RbHSO4 (rubidium bisulfate) [Pc], (010) surface plane by ML-r2SCAN+rVV10 -> ionisation energy 7.02 eV
CsNp2TaO4(TeO3)2 (110) surface [P-1] by ML-r2SCAN -> ionisation energy 3.95 eV
Li4Hg3ZnGa4Te12 (001) surface [C2/c] by ML-r2SCAN -> ionisation energy 5.44 eV
Cs2ZnSnTe4 (110) surface [I-42m] by ML-r2SCAN+rVV10 -> ionisation energy 3.11 eV
FeBiCs2 [R-3m], (01-12) surface by ML-r2SCAN+rVV10 -> ionisation energy 1.93 eV
Rb3Au(O2)4 (118) surface [I4/mmm] by ML-r2SCAN -> ionisation energy 4.53 eV
U3Ni3Sb4 [I-43d], (310) surface by ML-r2SCAN -> ionisation energy 4.10 eV
Nd6O8S (02-3) surface [P-1] by ML-r2SCAN (remark: 4f levels left out) -> ionisation energy 4.94 eV
K3TbCl6 (011) surface [P21/c] by ML-r2SCAN (remark: 4f levels left out) -> ionisation energy 6.79 eV
IrAsTe (100) surface [P213] by ML-r2SCAN -> ionisation energy 5.07 eV
Y2CClF (11-20) surface [R3m] by ML-r2SCAN -> ionisation energy 3.66 eV
GaInS3 [P-3m1], (01-12) surface by ML-r2SCAN+rVV10 -> ionisation energy 6.36 eV